Machine-learning estimates, not calculations

zinc-blende ZnS, substitutional lanthanum on the zinc sublattice beside substitutional aluminum on the zinc sublattice by ML-predicted HSE06 -> binding energy evaluated at the conduction band's bottom -0.2 eV
garnet Y3Al5O12, mobile interstitial Co, q = +1 by surrogate HSE06 -> migration energy 0.64 eV
zinc-blende GaAs (space group F-43m), Sc_Ga-V_Ga complex by ML-HSE06 -> complex binding energy for total charge -2 0.16 eV
wurtzite AlN (space group P63mc), Ta occupying one Al site immediately neighbouring Ni at an interstitial site by ML-HSE06 -> binding energy (positive if they attract) (Fermi level at the conduction band's bottom) 1.14 eV